Crystal  Space group  Theory  Remark  Highest Γ-point phonon frequency [cm-1]
YBi2PuO8  C2/m  ML-PBEsol+U  without LO-TO splitting  709
Ag6MgF12  R-3  ML-r²SCAN  without LO-TO splitting  470
K5InO4  Pmmn  ML-HSE06  without LO-TO splitting  538
NiInF6  P-1  ML-r2SCAN+U  without LO-TO splitting  615
SrB2S4  P2_1/c  ML-r²SCAN  without LO-TO splitting  776
LaPdScSe3  P21/m  ML-r²SCAN  without LO-TO splitting  251
C12H24MnN10O10  P2_1  ML-r2SCAN+rVV10  without LO-TO splitting  3597
RbSrBr3  Pnma  ML-r2SCAN+rVV10  without LO-TO splitting  169
TlHfO2N5  Cc  ML-r²SCAN  without LO-TO splitting  1945
TaMo3Te2Se2S4  P3m1  ML-r2SCAN+rVV10  without LO-TO splitting  425
RbTl2TbV2O8  P-3m1  ML-r²SCAN  without LO-TO splitting  946
MgAlBO4  P2_1/c  ML-r2SCAN+rVV10  without LO-TO splitting  1123